Surrogate-model predictions

Q: What does ML-predicted r²SCAN+rVV10 give for SrHfO3(010) (Pnma) deposited on SrS(100) (Fm-3m)?
A: The work of separation (WoS) is 1.82 J/m2.

Q: What does ML-predicted r²SCAN+rVV10 give for P63/mmc Ru(10-10) on Fm-3m Co2FeAl(111)?
A: The work of separation (WoS) is 4.82 J/m2.

Task: estimate the ML-predicted r²SCAN+rVV10 result for YB2(10-11) (P6/mmm) deposited on SrHg(111) (Pm-3m).
Answer: work of separation (WoS) 1.69 J/m2

Task: estimate the ML-predicted r²SCAN+rVV10 result for CoAl(110) (Pm-3m) deposited on Ir3Ge7(110) (Im-3m).
Answer: work of separation (WoS) 3.16 J/m2

Task: estimate the ML-predicted r²SCAN+rVV10 result for PdAs2(100) (Pa-3) deposited on CrB(010) (Cmcm).
Answer: work of separation (WoS) 3.08 J/m2

Task: estimate the ML-predicted r²SCAN+rVV10 result for Fm-3m HfN(100) on R-3m KTbS2(10-11) (remark: this method failed a lab check: work of separation).
Answer: work of separation (WoS) 0.93 J/m2

Q: What does ML-predicted r²SCAN+rVV10 give for Hf(0001) on HfO2(001) (baddeleyite structure) (remark: this method failed a lab check: a work of adhesion's change between two substrates)?
A: The interfacial cleavage energy is 2.63 J/m2.

Q: What does ML-predicted r²SCAN+rVV10 give for I4/mcm RbN3(100) on Pmn21 Ag3PS4(010)?
A: The work of separation (WoS) is 0.4 J/m2.

Task: estimate the ML-predicted r²SCAN+rVV10 result for Cu(111) (Fm-3m) deposited on LaCu2(10-11) (P6/mmm).
Answer: work of separation (WoS) 2.64 J/m2

Q: What does ML-predicted r²SCAN+rVV10 give for CoAl2O4(110) (Fd-3m) deposited on Rb2S(110) (Fm-3m)?
A: The work of separation (WoS) is 1.14 J/m2.

Q: What does ML-predicted r²SCAN+rVV10 give for P63/mcm Ti5Si3(10-10) on I4/mmm NbPd3(001)?
A: The work of separation (WoS) is 4.52 J/m2.

Q: What does ML-predicted r²SCAN+rVV10 give for ZrSi2(001) (Cmcm) deposited on ZnSnF6(01-12) (R-3) (remark: this method failed a lab check: work of separation)?
A: The work of separation (WoS) is 0.9 J/m2.

Task: estimate the ML-predicted r²SCAN+rVV10 result for SrHg(100) (Pm-3m) deposited on YSi2(103) (I4_1/amd).
Answer: work of separation (WoS) 1.47 J/m2

Q: What does ML-predicted r²SCAN+rVV10 give for Co(111) (Fm-3m) deposited on Mo2N(100) (I4_1/amd)?
A: The work of separation (WoS) is 3.78 J/m2.

Q: What does ML-predicted r²SCAN+rVV10 give for Pm-3n V3Si(111) on Fm-3m Li2S(111) (remark: this method failed a lab check: work of separation)?
A: The work of separation (WoS) is 1.63 J/m2.

Q: What does ML-predicted r²SCAN+rVV10 give for P6/mmm YGa2(10-11) on P6/mmm YSi2(11-20)?
A: The work of separation (WoS) is 1.59 J/m2.